Estimates, from a fitted model

# ML-estimated E_g [eV]; ML-estimated polycrystalline shear modulus [GPa]; ML-estimated thermal conductivity λ [W/(m K)]; ML-estimated bulk modulus [gigapascals]
AgAlS0.2Se1.8 (I-42d, #122) = 2.65 18 0.53 58
Pr0.06Ca0.94MnO3 = 1.45 100 3.0 179
NaCdSb = 0.50 14 1.1 30.8
Na2Cd3P3.8As0.2O14 = 5.11 36 1.8 75
HgFI = 2.68 9 0.63 26.6
LiInTe2O6 = 4.12 26 1.6 49.3
Cs0.08K1.92CaV4O12 = 2.87 22 1.8 41.4
Ge0.17Sn0.83Se = 0.88 17 0.78 34.4
AsAg(IO4)2 = 3.16 19 0.9 39.2
Al0.5CuPb0.5Se2 = 1.42 19 1.2 52
Sr2ZrAg2S5 = 1.77 27 0.75 59
Ag2Zn0.83Mg0.17SnS4 = 1.97 18 0.9 54
CsHfCuSe3 = 1.07 21 0.72 35.8
In0.93Ga0.07Bi0.0318As0.9682 = 0.40 28 7.0 60
Eu3N8O6V6 = 0.82 65 4.5 143
P0.06As0.94 = 0.69 24 3.9 36.1